Estimates, from a fitted model

Columns: ML-estimated band gap [eV]; ML-estimated average atomic volume [Å³ per atom]; ML-estimated electronic permittivity
Cd0.03In0.97Te0.04As0.96: 0.55 28.1 12.0
AgGa0.39In0.61Te2 [#122]: 1.09 31.5 8.8
Ba6ZrHg6S14: 2.19 27.1 6.0
Cu2Sn0.3Si0.7O3: 2.08 11.90 4.30
La2O9Rb2Sb2: 4.03 16.09 3.50
AlPSeZn: 2.76 21.4 6.7
AsCdS3: 2.38 22.6 6.7
B14LiMn: 1.49 7.59 8.8
F2I2Sn: 2.58 30.1 3.86
Pr0.95Sm0.05N: 1.31 17.27 10.9
In0.95Ga0.05N: 1.01 15.17 6.9
BiTe3Y [#63]: 0.21 32.9 16.5
Mg2O6SbSc: 4.66 10.91 3.45
Al0.63In0.37Sb [#216]: 1.31 30.7 11.5
Al2Se2.6Te0.4: 3.03 26.6 5.1
Cu2CdGeS0.13Se3.87: 1.28 22.9 8.9
GaN0.99As0.01: 3.15 11.55 5.2
AgGaS4Sn: 2.35 23.5 5.8
BiInS [#62]: 0.70 27.8 12.3
LiSmTe2: 1.62 29.4 7.6
RbLi0.75H1.25I3O9 [#1]: 4.12 15.04 3.40
Cl2Ge3H10N2OPd: 3.40 12.72 3.28
CdS0.05Te0.95: 1.46 32.9 7.1
BaCs2GeS4: 3.68 32.0 3.99